Output of a DFT surrogate for possibly hypothetical materials.

FrCuPS2Se [P21/c] / ML-HSE06 / estimated band gap Eg: 2.91 eV
Pr3SbO7 [Cmcm] / ML-r2SCAN / hole mass: 1.80 m0
SrZn2Se2 [P-3m1], 300 K / ML-r2SCAN / lattice thermal conductivity κ_pure of isotopically pure material: 4.0 W/mK
GaAs channel with an a-Hf2Sc2O7 dielectric / ML-r2SCAN with hybrid band edges (remark: a learned potential made the glass; this method failed a lab check) / barrier height for electrons going from GaAs to Hf2Sc2O7: 2.07 eV
InWOF2 [P4/mmm] / ML-r2SCAN+U+rVV10 and HSE06 / high-frequency dielectric constant: 5.62
BeCr2Se4 [Fd-3m], Sm substituting for Cr / ML-r2SCAN+rVV10 with HSE06 band edges (remark: further charges may be stable; 4f levels left out) / (0/-) level relative to the valence band maximum: 1.46 eV
Nb5Si3 on GaN(10-10) / ML-r2SCAN with HSE06 band edges (remark: this method failed a lab check) / barrier height ΦBn: 0.90 eV
Mn2FeCr3O8 [P3121] / ML-r2SCAN+U / estimated band gap Eg: 1.85 eV
two-layer In2Te5 slab / ML-r2SCAN+rVV10 (remark: this method failed a lab check) / separation work: 0.283 J/m²
ordered Zr0.5Ti0.5Zn [Fm-3m] / ML-r2SCAN / Drude plasma frequency: 1.74 eV
AuCu on GaN(0001) / ML-r2SCAN with HSE06 band edges (remark: this method failed a lab check) / barrier height ΦBn: 0.97 eV
Li2Ge2Te3 [R-3m] / ML-r2SCAN+rVV10 / electron band mass: 0.227 m0
KLu(SeO4)2 [P21/c] / ML-r2SCAN / hole mass: 10.8 m0
Sr-ended SrHfO3(010)/TiN(001) interface / ML-r2SCAN+rVV10 with HSE06 band edges / barrier height ΦBn: 1.14 eV
BiOCl(001)/Pb(111) interface / ML-r2SCAN+rVV10 with HSE06 band edges / barrier height ΦBn: -0.15 eV
Ca2BiO2(AsO4) [Cmc21], N on O's site / ML-HSE06 (remark: further charges may be stable) / (+/0) level relative to the valence band maximum: 0.43 eV
amorphous arsenic-antimony-tellurium (10 at.% As, 23 at.% Sb and 67 at.% Te) / ML-r2SCAN+D3 (remark: a learned potential made the glass) / estimated bandgap energy with band tails omitted: 0.89 eV
BiSCl [P3m1] / ML-r2SCAN+rVV10 / hole mass: 1.40 m0
Cd3BeSe4 [P-43m], Ga substituting for Cd / ML-r2SCAN+rVV10 with HSE06 band edges (remark: further charges may be stable) / (+/0) level relative to the valence band maximum: 2.09 eV
Zn2FeIrO6 [P21/c] / ML-PBEsol+U (remark: without LO-TO splitting) / highest Γ-point phonon frequency: 695 cm-1
LaScxIn1−xO3 (x = 0.5)/LaxBi1−xGaO3 (x = 0.5) heterojunction, pseudomorphic on BaZr0.75Sn0.25O3(001) / an ML model of a dielectric-dependent hybrid + SOC (remark: this method failed a lab check) / barrier height for electrons going from LaSc0.5In0.5O3 to La0.5Bi0.5GaO3: -1.74 eV
film of RbCaF3(110) on CaAl4O7(11-1) / ML-r2SCAN+rVV10 with HSE06 band edges / barrier height for holes going from RbCaF3 to CaAl4O7: -2.46 eV
Ag2InGe [P21/m] / ML-r2SCAN (remark: without LO-TO splitting) / highest Γ-point phonon frequency: 187 cm-1
NbPt [Cmcm] / ML-r2SCAN / estimated band gap Eg: 0.00 eV
Sc2TaRh3 [P-6] / ML-r2SCAN / formation energy: -0.80 eV/atom
CaTh3ClN3 [Pm-3m] / ML-HSEsol / estimated band gap Eg: 0.00 eV
KAlSi3S8 [P-1], (-111) slab / ML-r2SCAN / E_vac − E_VBM: 5.88 eV
Fe6BAs2 [C2/m] / ML-r2SCAN / estimated band gap Eg: 0.00 eV
Mg12In2Ga4Ag3 [R-3m], (10-14) slab / ML-r2SCAN / surface formation energy: 0.74 J/m²
InAs/In0.125Al0.75Ga0.125Sb heterojunction, pseudomorphic on AlAs0.1875Sb0.8125(001) / ML-HSE06 + SOC (remark: this method failed a lab check) / barrier height for electrons going from InAs to In0.125Al0.75Ga0.125Sb: 1.33 eV
Lu3Mg2N4 [R-3m] / ML-r2SCAN / Drude plasma frequency: 2.86 eV
Tl(0001) on SrF2(111) (fluorite structure) / ML-r2SCAN+rVV10 with HSE06 band edges / barrier height ΦBn: 3.02 eV